Estimates for ideal, clean interfaces

rhombohedral B13C2(0001) with an α-Th(111) overlayer by ML-predicted r2SCAN+rVV10 -> separation work 4.04 J/m²
In(101) in contact with X2 oxyorthosilicate-structured Y2SiO5(001) by ML-predicted r2SCAN+rVV10 (remark: this method failed a lab check: a work of adhesion's change between two substrates) -> ideal work of separation (W_sep) 0.76 J/m²
L12 NbIr3(111) with an α-Ti3SiC2(0001) overlayer by ML-predicted r2SCAN+rVV10 -> separation work 5.1 J/m²
cubic BaMoO3(111) with a hexagonal Hf(0001) overlayer by ML-predicted r2SCAN+rVV10 -> separation work 3.07 J/m²
NaTl-type LiGa(100) with a NaCl-type ThGe(100) overlayer by ML-predicted r2SCAN+rVV10 -> separation work 1.68 J/m²
cubic Ir(111) with a hexagonal La(0001) overlayer by ML-predicted r2SCAN+rVV10 -> separation work 4.43 J/m²
cubic La(111) with a bcc K(110) overlayer by ML-predicted r2SCAN+rVV10 -> separation work 0.58 J/m²
P63/mmc Co(0001) on Cmcm ScGe(111) by ML-predicted r2SCAN+rVV10 -> separation work 2.95 J/m²